Estimates from a network trained on simulations for known or invented materials (not calculations):

CeTmPt5Au (P-31m); ML-DFT (r2SCAN); spectral reflectance R(λ) at 650 nm 56.7 %
HfV4Mo5 (P4/mmm); ML-DFT (r2SCAN); spectral reflectance R(λ) at 650 nm 60.3 %